Learned estimates of DFT results for known or invented materials (not first-principles results).

formula; theory; interface energy E_int [J m⁻²]
AlGaN2(000-1) contacted by CaAg; ML-r²SCAN; 1.0